Estimated by a model fitted to DFT

estimated HSE06 predicts that C on Al's site next to interstitial Cu in sapphire (Al2O3) (remark: shallow levels aren't counted) has a CBM-referenced depth of ε(0/-2) of 2.62 eV.
ML-predicted HSE06 predicts that substitutional Be on the Hf site as a nearest neighbour of a vacant Hf site in monoclinic HfO2 (P21/c) has a fixed-charge binding energy (q = -4) of 0.6 eV.
surrogate HSE06 predicts that a nearest-neighbor pair of a Na_i interstitial and La in place of one Ti atom in rutile TiO2 (P42/mnm) (remark: shallow levels aren't counted) has a (+2/+1) level measured from the valence band maximum of 0.37 eV.
ML-predicted HSE06 predicts that a nearest-neighbor pair of an extra, interstitial C atom and a Sc_In substitution in cubic In2O3 (remark: shallow levels aren't counted) has a E_C − ε(+4/+2) of 0.77 eV.
estimated HSE06 gives the Ag_C substitutional defect next to P occupying one C site in 4H-SiC a binding energy, neutral complex from neutral partners of 2.26 eV.
estimated HSE06 gives Ag on Al's site next to Si on N's site in wurtzite AlN a fixed-charge binding energy for Ag_Al(-1) + Si_N(0) → Ag_Al–Si_N(-1) of 2.15 eV.
ML-estimated HSE06 predicts that I substituting for O in the first coordination shell of substitutional La on the Hf site in HfSiO4 (I41/amd) (remark: shallow levels aren't counted) has a transition level above valence band (+2/+1) of 0.93 eV.
estimated HSE06 gives the interstitial Ba atom [+2] in La2O3 (hexagonal) a migration enthalpy of 1.2 eV.
ML-estimated HSE06 predicts that a nearest-neighbor pair of an O_i interstitial and Al on the Ga site in wurtzite GaN has a complex binding energy with E_F at the valence band's top of 0.27 eV.
surrogate HSE06 gives an interstitial Mn atom with the B-on-Ga substitution as its nearest neighbour in CuAu-I ordered InGaAs2 (P-4m2) (an ordered alloy) (remark: shallow levels aren't counted) a transition level below conduction band (+1/0) of 0.12 eV.
ML-estimated r2SCAN gives migration of interstitial Pt in ZnSe (F-43m) (zinc-blende, charge +1) a long-range migration barrier of 0.31 eV.
ML-estimated r2SCAN gives interstitially diffusing Ca in charge state +2 in HfZrO4 (ordered ferroelectric) a migration barrier of 2.2 eV.